ML-r²SCAN with HSE06 band edges gives NbN on top of 6H-SiC(000-1) (remark: this method failed a lab check) an Ec − EF at the interface of 1.09 eV.
ML-r²SCAN with HSE06 band edges predicts that YGe on top of Ga2AsP(001) (remark: this method failed a lab check) has an Ec − EF at the interface of 0.82 eV.
ML-r²SCAN with HSE06 band edges predicts that BaGe on top of 4H-SiC(0001) (remark: this method failed a lab check) has an Ec − EF at the interface of 0.85 eV.
ML-r²SCAN with HSE06 band edges predicts that Mo2C on top of β-Ga2O3(-201) (remark: this method failed a lab check) has an Ec − EF at the interface of 0.17 eV.
ML-r²SCAN with HSE06 band edges gives CrSi on Si(111), with segregated As (remark: this method failed a lab check) an Ec − EF at the interface of 0.37 eV.
ML-r²SCAN with HSE06 band edges predicts that Zr3Cu4Si2 on top of ZnTe(110) (remark: this method failed a lab check) has an Ec − EF at the interface of 0.96 eV.
ML-r²SCAN with HSE06 band edges gives Nb3Ga on top of 4H-SiC(000-1) (remark: this method failed a lab check) an Ec − EF at the interface of 1.48 eV.
ML-r²SCAN with HSE06 band edges gives Mg5Ga2 on top of InAlP2(001) (remark: this method failed a lab check) an Ec − EF at the interface of 0.94 eV.
ML-r²SCAN with HSE06 band edges predicts that TaNi2 on top of Cd2SeTe(110) (remark: this method failed a lab check) has an Ec − EF at the interface of -0.23 eV.
ML-r²SCAN with HSE06 band edges gives IrGa on top of Ge(100) (remark: this method failed a lab check) an Ec − EF at the interface of 0.61 eV.
ML-r²SCAN with HSE06 band edges predicts that Ni4B3 on top of InGaP2(001) (remark: this method failed a lab check) has an Ec − EF at the interface of 0.83 eV.
ML-r²SCAN with HSE06 band edges predicts that LuSi on top of H-terminated diamond(100) (remark: this method failed a lab check) has an Ec − EF at the interface of 4.20 eV.
ML-r²SCAN with HSE06 band edges predicts that TiTe on top of diamond(100) (remark: this method failed a lab check) has an Ec − EF at the interface of 3.81 eV.
ML-r²SCAN with HSE06 band edges predicts that ScNiGa2 on top of O-terminated diamond(100) (remark: this method failed a lab check) has an Ec − EF at the interface of 3.51 eV.
ML-r²SCAN with HSE06 band edges predicts that MgLa on top of Ga2AsSb(110) (remark: this method failed a lab check) has an Ec − EF at the interface of 0.13 eV.
ML-r²SCAN with HSE06 band edges predicts that ErSb on Si(001) (remark: this method failed a lab check; 4f levels left out) has an Ec − EF at the interface of 0.30 eV.